| compound | space group | system | method | remark | result |
|---|---|---|---|---|---|
| CsTa14Si14N35 | P3 | - | ML-r2SCAN | - | formation enthalpy -1.2 eV/atom |
| La₃PtGe | Pnma | - | ML-r²SCAN+rVV10 | - | formation enthalpy -0.9 eV/atom |
| cubic Ba₃SnO(110)/cubic gallium nitride (110) stack | - | - | ML-r²SCAN+rVV10 | this method failed a lab check | separation work 1.1 J/m^2 |
| Sc7HfZn4Ga4 | P-43m | neutral Ga vacancy, Ga-rich | ML-r2SCAN | - | energy of formation 2.7 eV |
| a-ScYO₃/InGaSb₂ | - | - | ML-r²SCAN with hybrid band edges | a learned potential made the glass; this method failed a lab check | conduction band offset (CBO, ScYO₃ minus InGaSb₂) 2.9 eV |
| Ti₆MnIr₅ | Cmmm | - | ML-r2SCAN | - | predicted E_gap 0.0 eV |
| melt-quenched amorphous Ga₁₁Ge₄₉S₄₀ | - | - | ML-r²SCAN+D3 | a learned potential made the glass | predicted energy gap excluding band tails 1.5 eV |
| β-Al₀.₇₅Ga₁.₂₅O₃/β-Al₀.₂₅In₀.₂₅Ga₁.₅O₃ interface, strained to β-Al₂O₃ (010) | - | - | an ML model of a dielectric-dependent hybrid + SOC | this method failed a lab check | Ec(β-Al₀.₂₅In₀.₂₅Ga₁.₅O₃) - Ec(β-Al₀.₇₅Ga₁.₂₅O₃) -0.9 eV |
| Cu2ZnSiS4 | P-421m | interstitial Si | ML-r²SCAN+rVV10 with HSE06 band edges | further charges may be stable | trap level Et − Ev (+/0) 1.2 eV |
| monolayer ZrS2 on CoSi2(111) | - | - | ML-r²SCAN+rVV10 | - | ideal work of separation (unrelaxed) 0.6 J/m^2 |
| C8H12Se4S | P21 | - | ML-r²SCAN+rVV10 | - | electron band mass 3 m_0 |
| Ba₄V₂TeO₁₂ | R3m | interstitial O | ML-HSE06 | further charges may be stable | trap level Et − Ev (+/0) 1.2 eV |
| palladium ditelluride contact to hafnium diselenide monolayer | - | - | ML-r²SCAN+rVV10 | - | ideal work of separation (unrelaxed) 0.3 J/m^2 |
| hexagonal cadmium(0001) on cubic strontium sulfide (100) | - | - | ML-r²SCAN+rVV10 with HSE06 band edges | this method failed a lab check | n-type SBH 1.1 eV |
| Ca₃Re₄Al₄ | I-43m | - | ML-r2SCAN | - | shear modulus G 47 GPa |
| amorphous Al48Si40Y12 oxide | - | - | an ML model of a learned potential | - | volumetric mass density 2.9 g/cm³ |